Properties predicted by machine learning for possibly hypothetical materials (not simulated directly).

[ML-DFT (r2SCAN)] Al2 C2 Mg1 (space group P3̄m1, No. 164): high-frequency dielectric constant ε∞ (r2SCAN) = 7.3
[ML-hybrid DFT (HSE06)] Ba(O2)2 (space group P21/c): electronic contribution to the dielectric constant = 2.7
[ML-DFT (r2SCAN)] Ba5SrMg2Ti4O16 (space group P3m1): high-frequency dielectric constant ε∞ (r2SCAN) = 4.6
[ML-r²SCAN and PBEsol+U] Al1 Mn1 S4 Sc1 (space group Imma, No. 74): electronic contribution to the dielectric constant = 7.2